Properties predicted by machine learning for known or invented materials (not calculations)

Crystal; Functional; Remark; Conduction band offset (CBO, Er₀.₅Si₀.₅O₁.₂₇N₀.₃₂ relative to GaN) [eV]
interface between a-Er₀.₅Si₀.₅O₁.₂₇N₀.₃₂ and GaN; ML-r²SCAN with hybrid band edges; "a learned potential made the glass; this method failed a lab check; 4f levels left out"; 2.38